## C26H32N8O6S2 (P-1, no. 2)
ML-r2SCAN+rVV10 results
conduction-band effective mass: 7.8 m0

## Tc3Mo3Al2 (R32, no. 155), (02-21) face
ML-r2SCAN results
workfunction: 4.36 eV

## BeGa2ZrN4 (Pna21, no. 33)
an ML model of an optimally tuned hybrid with spin-orbit coupling results
predicted band gap: 4.24 eV

## SrW3S9 (P21/m, no. 11), (11-1) face
ML-r2SCAN results
specific surface energy: 0.18 J/m^2

## NbIr2 (P63/mmc, no. 194), neutral V_Nb, Nb-rich conditions
ML-r2SCAN results
E_form: 2.73 eV

## ordered Mg0.5Cd0.25Zn0.25Se (I-42m, no. 121), Al_Zn
ML-HSE06 results
remark: further charges may be stable
(0/1+) defect level above the top of the valence band: 2.71 eV

## Sr3MoO6 (P21/c)
ML-HSE06 results
remark: without LO-TO splitting
highest phonon wavenumber at q = 0 (without LO–TO splitting): 777 1/cm

## SrGeSb2Te4O13 (C2/c, no. 15)
ML-r2SCANh results
ε_s: 13.8

## amorphous Cu58Si42 oxide
an ML model of a learned potential results
ρ_mass: 3.14 g/cc

## Bi2MgS4 (C2/m, no. 12), (001) face
ML-r2SCAN results
valence band maximum below the vacuum level: 5.92 eV

## MgIn6SiAs8 (Pmn21), (010) surface
ML-r2SCAN results
valence band maximum below the vacuum level: 5.11 eV

## ordered WSe1.5S0.5 (P3m1, no. 156)
ML-r2SCAN+rVV10 results
hole effective mass m_p*: 0.86 m0

## Ti8Sb4Ru9Au3 (P-3m1, no. 164)
ML-r2SCAN results
shear modulus G: 70 GPa

## Ca2InNbO6 (R3, no. 146), neutral V_O, O-rich conditions
ML-r2SCAN results
E_form: 4.99 eV

## Rb3Zr2Ni30Ge12 (P4/mmm, no. 123)
ML-r2SCAN results
plasma energy: 2.37 eV

## Sr4Ni3O10 (Cmce, no. 64), oxygen vacancy (V_O) diffusion, ion charge: -2, path: the easiest
ML-HSE06 on a learned potential's paths results
migration energy: 0.91 eV